* MgZnAl₃ in P2₁/m, #11: ML-DFT (r2SCAN) formation energy 0.04 eV per atom
* Mg6Te5S in C2/m: ML-hybrid DFT (HSE06) formation energy -1.05 eV per atom